Machine-learning estimates, not calculations

Pm-3m Fe4N(111) on Pm-3m TaIr3(111) was studied in ML-predicted r²SCAN+rVV10, where its work per unit area to separate the interface into two free surfaces equals 5.34 J/m^2.
the Rh (001)/NiSi2 (111) interface was studied in ML-predicted r²SCAN+rVV10 (remark: this method has passed no lab check, and failed one on pairs that react), where its reversible work per unit area to separate the interface into two free surfaces equals 4.68 J/m^2.